{"compound": "tetragonal Ti20CrSn3Bi5", "space_group": "P4/mmm", "method": "ML-DFT (r2SCAN)", "plasma frequency [eV]": 1.75}
{"compound": "cubic Cs3GaO3", "space_group": "P213", "method": "ML-r²SCAN+rVV10", "bulk modulus [GPa]": 33.8}
{"compound": "tetragonal Ag3B2", "space_group": "P4/mbm", "system": "(201) face", "method": "ML-DFT (r2SCAN)", "work function [eV]": 4.60}
{"compound": "triclinic Rb3TaTlBiO7", "space_group": "P-1", "method": "ML-DFT (r2SCAN)", "bulk modulus [GPa]": 67}
{"compound": "Hf2S(0001) (P63/mmc)/Dy2O3(110) (Ia-3) junction", "method": "ML-r²SCAN+rVV10", "remark": "this method failed a lab check", "work of separation [J/m²]": 1.93}
{"compound": "P6/mmm TiB2(0001) on P42/nmc HfO2(001)", "method": "ML-r²SCAN+rVV10 with HSE06 band edges", "remark": "this method failed a lab check", "electron barrier [eV]": 1.29}
{"compound": "hexagonal Ba3In8Fe18Au4", "space_group": "P-6m2", "method": "ML-DFT (r2SCAN)", "formation energy [eV/atom]": 0.00}
{"compound": "NaMg7Si2Ge7As17", "space_group": "I4/m", "method": "ML-r²SCAN0", "formation energy [eV/atom]": -0.32}
{"compound": "SrAu2InGa", "space_group": "P4/nmm", "method": "ML-DFT (r2SCAN)", "estimated band gap [eV]": 0.00}
{"compound": "orthorhombic Sr2AsO3N", "space_group": "Pnma", "method": "ML-DFT (r2SCAN)", "hole mass [m_e]": 1.85}
{"compound": "Na2Te(110) (Fm-3m)/KLuS2(10-14) (R-3m) interface", "method": "ML-r²SCAN+rVV10 with HSE06 band edges", "valence offset (film less substrate) [eV]": 0.49}
{"compound": "AgMg(110) bonded to Al2O3(0001) (corundum type)", "method": "ML-r²SCAN+rVV10 with HSE06 band edges", "electron barrier [eV]": 3.60}
{"compound": "rhombohedral IrSnTe", "space_group": "R3", "system": "temperature: 300", "method": "ML-DFT (r2SCAN)", "mean lattice thermal conductivity with one isotope of each element at 300 K by the Boltzmann equation in r2SCAN [W/(m K)]": 11.1}
{"compound": "rhombohedral DyH2I", "space_group": "R-3m", "method": "ML-optB86b-vdW", "formation energy [eV/atom]": -0.96}
{"compound": "BAs(110) (F-43m)/HfN(100) (Fm-3m) junction", "method": "ML-r²SCAN+rVV10", "remark": "this method failed a lab check", "work of separation [J/m²]": 1.86}
{"compound": "hexagonal Co3CN3", "space_group": "P63/m", "system": "(10-11) face", "method": "ML-r²SCAN+rVV10", "surface energy [J/m2]": 1.30}